Estimated by a model fitted to DFT

We ran surrogate r²SCAN+rVV10 on Fddd TiGe2(010) with an Im-3m Nb(110) overlayer and found that its ideal work of separation (W_sep) is 3.54 J/m2.